Values estimated by a neural network (not simulated directly):

Within ML-r²SCAN, amorphous Si75Ag25 oxide (remark: a learned potential made the glass) is found to have a DC dielectric constant of 5.9. Within ML-r²SCAN, amorphous Ca21Sb9Se43As27 (remark: a learned potential made the glass) is found to have a DC dielectric constant of 17.